* Cs5Au4Br (P4/mmm): ML-r2SCAN shifted to the HSE06 gap birefringence at 589 nm 0.0170
* Fm-3m Ag(110) on I-4 ZnGa2Te4(100): ML-r2SCAN+rVV10 with HSE06 band edges (remark: this method failed a lab check) hole barrier 0.55 eV
* Ca4GeTe2 (I-42d), neutral vacancy on the tellurium sublattice: ML-r2SCAN+rVV10 change of the net moment by a vacancy 0.002 μB
* TaCo4Pd (F-43m): ML-DFT (r2SCAN) spin polarisation of current 28 %
* C9H9BO2 (P-1): ML-r2SCAN+rVV10 shifted to the HSE06 gap onset of direct absorption at 10 per μm 4.56 eV
* Os(0001) on Al-ended V2AlC(0001) (211 MAX structure): ML-r2SCAN+rVV10 spacing 2.15 Å
* KCaHF2 (I-4): ML-r2SCAN with spin–orbit coupling valence spin splitting 0.14 meV
* AlGa4Au3Ba2 (P-4m2): ML-DFT (r2SCAN) resistivity times mean free path along best axis 12.4 ×10⁻¹⁶ Ω m²